Estimated by a model fitted to DFT

Formula; Space group; Case; Theory; Migration barrier [eV]
monoclinic zirconia; P2₁/c, no. 14; interstitial vanadium diffusion, charge state +2; ML-predicted HSE06; 2.65